## melt-quenched amorphous Te$_{0.49}$As$_{0.35}$Se$_{0.16}$
ML-r2SCAN+rVV10 results
remark: a learned potential made the glass
elastic modulus: 18.0 GPa

## SiZn in Cmcm
ML-PBEsol results
formation energy: 0.14 eV/atom

## In0.8125Al0.1875P/In0.375Al0.1875Ga0.4375As0.6875P0.3125 on Al0.375Ga0.625As(001)
ML-HSE06 + spin-orbit coupling results
remark: this method failed a lab check
conduction band step from In$_{0.8125}$Al$_{0.1875}$P to In$_{0.375}$Al$_{0.1875}$Ga$_{0.4375}$As$_{0.6875}$P$_{0.3125}$: -0.07 eV

## Hf$_2$Mg$_3$N$_6$Ti in C2/m
ML-r²SCAN results
CBM effective mass: 0.45 m₀

## MgSe/In0.6875Al0.3125P on InP(001)
ML-HSE06 + spin-orbit coupling results
remark: this method failed a lab check
conduction band step from MgSe to In$_{0.6875}$Al$_{0.3125}$P: -0.33 eV

## Zn₃Ga₂SbPbBr₄F₃ in No. 6
ML-r2SCAN+rVV10 results
CBM effective mass: 0.41 m₀

## amorphous S68Sn13W13Si6 oxide
ML-r²SCAN results
remark: a learned potential made the glass
zero-frequency dielectric constant: 7.29

## melt-quenched amorphous Te$_{0.41}$Ge$_{0.3}$S$_{0.21}$Si$_{0.08}$
ML-r2SCAN+rVV10 results
remark: a learned potential made the glass
elastic modulus: 21.5 GPa

## melt-quenched amorphous Si$_{0.87}$Y$_{0.13}$O$_x$
an ML model of a learned potential results
volumetric mass density: 2.52 g cm⁻³

## Bi$_9$Ca$_2$Sb in P4/mmm
ML-r²SCAN results
plasma frequency ω$_p$: 5.22 eV

## Pm-3m YbHg(110) on P213 PtAl(100)
ML-r2SCAN+rVV10 results
remark: this method failed a lab check
work of interfacial separation: 2.34 J/m2

## In0.375Ga0.625As0.4375P0.5625/GaAs0.5Sb0.5 on InP(001)
ML-HSE06 + spin-orbit coupling results
remark: this method failed a lab check
conduction band step from In$_{0.375}$Ga$_{0.625}$As$_{0.4375}$P$_{0.5625}$ to GaAs$_{0.5}$Sb$_{0.5}$: 0.17 eV

## C$_9$H$_{10}$NO$_9$Sm in P$\bar{1}$
ML-r2SCAN+rVV10 results
remark: 4f levels left out
estimated electronic band gap: 3.05 eV

## melt-quenched amorphous Te$_{0.61}$Ge$_{0.26}$As$_{0.07}$Se$_{0.06}$
ML-r2SCAN+D3 results
remark: a learned potential made the glass
ΔE$_{form}$: 0.05 eV/atom

## melt-quenched amorphous Zn$_{0.62}$Zr$_{0.3}$Ge$_{0.08}$O$_{1.38}$
ML-r2SCAN+rVV10 results
remark: a learned potential made the glass
volumetric mass density: 5.44 g cm⁻³

## MoSi$_2$(110)/single-layer SnO contact
ML-r2SCAN+rVV10 results
unrelaxed work of adhesion: 1.30 J/m2